Be₂GeS₄ (No. 31) by ML-r²SCAN => estimated least direct gap with spin-orbit coupling 2.51 eV
Ca2Be2P3 (C2/m) by ML-HSE06 => estimated least direct gap with spin-orbit coupling 0.99 eV
Sn₅TeO₄ (No. 79) by ML-r2SCAN+rVV10 => estimated least direct gap with spin-orbit coupling 1.01 eV
Sb(PO4)(OH) (P-1) by ML-r²SCAN => estimated least direct gap with spin-orbit coupling 2.68 eV
Hg₄Zn₂Y₃Li₉S₁₅ (No. 59) by ML-HSE06 => estimated least direct gap with spin-orbit coupling 2.56 eV
Bi₃SmO₆ (No. 205) by ML-GW (G0W0 from r2SCAN) (remark: 4f levels left out) => estimated least direct gap with spin-orbit coupling 3.78 eV
CdBi₄Se₇ (No. 164) by ML-HSE06 => estimated least direct gap with spin-orbit coupling 0.26 eV
In₃Cs₃B₅Sb₃H₁₂ (No. 2) by ML-HSE06 => estimated least direct gap with spin-orbit coupling 2.50 eV
PtSm₂CaO₆ (No. 14) by ML-r²SCAN (remark: 4f levels left out) => estimated least direct gap with spin-orbit coupling 2.71 eV
In₂BiTlBr₆ (No. 4) by ML-r2SCAN+rVV10 => estimated least direct gap with spin-orbit coupling 1.80 eV
PtPO₅H (No. 2) by ML-r²SCAN => estimated least direct gap with spin-orbit coupling 1.90 eV
NpCa₂CsO₆ (No. 146) by ML-r²SCAN => estimated least direct gap with spin-orbit coupling 1.08 eV